A fitted model's guesses for known or invented materials (not first-principles results):

Mg2Al2Ir5Pt5 (P422) | ML-r²SCAN | volume-normalized absorption cross section of a small nanosphere in water (700–1350 nm) 3.5 μm²/μm³
tetragonal Cu2 Sc1 Y7 (I4/mmm, no. 139) | ML-r²SCAN | volume-normalized absorption cross section of a small nanosphere in water (700–1350 nm) 5.8 μm²/μm³
tetragonal C1 Ge1 La2 Mg1 (P4/mmm, no. 123) | ML-r²SCAN | volume-normalized absorption cross section of a small nanosphere in water (700–1350 nm) 5.4 μm²/μm³
cubic Ag7 Cu7 Fe14 Pb1 W3 (F-43m, no. 216) | ML-r²SCAN | volume-normalized absorption cross section of a small nanosphere in water (700–1350 nm) 4.2 μm²/μm³
tetragonal As4 Au3 Ba2 Mg1 (P-4m2, no. 115) | ML-r²SCAN+rVV10 | volume-normalized absorption cross section of a small nanosphere in water (700–1350 nm) 9 μm²/μm³
Ca9Ti2FeCu12Sn12 (Pnma) | ML-r²SCAN | volume-normalized absorption cross section of a small nanosphere in water (700–1350 nm) 5.5 μm²/μm³
orthorhombic C1 Rh1 Zr3 (Cmcm, no. 63) | ML-r²SCAN | volume-normalized absorption cross section of a small nanosphere in water (700–1350 nm) 4.7 μm²/μm³
tetragonal B2 Cu1 Mg3 (P4/mmm, no. 123) | ML-r²SCAN | volume-normalized absorption cross section of a small nanosphere in water (700–1350 nm) 3.2 μm²/μm³
Cd3LaO (C2/c) | ML-r²SCAN+rVV10 | volume-normalized absorption cross section of a small nanosphere in water (700–1350 nm) 5.2 μm²/μm³
triclinic Ag5 Au17 Mn1 Pd1 (P-1, no. 2) | ML-r²SCAN | volume-normalized absorption cross section of a small nanosphere in water (700–1350 nm) 2.4 μm²/μm³
La5Ru2Si (I4/mcm) | ML-r²SCAN | volume-normalized absorption cross section of a small nanosphere in water (700–1350 nm) 4.1 μm²/μm³
trigonal Ag2 Ca3 Mg1 Rh1 Zn1 (P3m1, no. 156) | ML-r²SCAN | volume-normalized absorption cross section of a small nanosphere in water (700–1350 nm) 5.3 μm²/μm³
Sr2Ca6Mg2AlCu51 (C2/m) | ML-r²SCAN | volume-normalized absorption cross section of a small nanosphere in water (700–1350 nm) 3.0 μm²/μm³
orthorhombic Al1 Ca3 Se3 (Cmcm, no. 63) | ML-r²SCAN | volume-normalized absorption cross section of a small nanosphere in water (700–1350 nm) 11 μm²/μm³
NbTe5AsPt2 (P-1) | ML-r²SCAN+rVV10 | volume-normalized absorption cross section of a small nanosphere in water (700–1350 nm) 3.9 μm²/μm³
hexagonal C2 Ga1 Sc4 Si1 (P-6m2, no. 187) | ML-r²SCAN | volume-normalized absorption cross section of a small nanosphere in water (700–1350 nm) 4.7 μm²/μm³